Machine-learning estimates, not calculations

Compound & Space group & System & Functional & Result \\
\hline
alpha-Al2O3 & R-3c & Ga on Al's site next to interstitial Cr & ML-predicted HSE06 hybrid DFT & binding energy (positive if they attract) (Ga_Al(0) + Cr_i(-1) → Ga_Al–Cr_i(-1)) 1.04 eV \\
bixbyite In2O3 & No. 206 & As-for-In substitution complexed with a Ga-for-In substitution & ML-estimated HSE06 hybrid DFT & binding energy (positive if they attract) (As_In(+2) + Ga_In(0) → As_In–Ga_In(+2)) 0.17 eV \\
Si-I & - & I on a lattice site complexed with interstitial N & ML-predicted HSE06 hybrid DFT & binding energy (positive if they attract) (I_Si(+1) + N_i(0) → I_Si–N_i(+1)) 1.55 eV \\
alpha-quartz SiO2 & P3221 & interstitial Fe next to interstitial Fe & ML-estimated HSE06 hybrid DFT & binding energy (positive if they attract) (Fermi level at mid-gap) 0.09 eV \\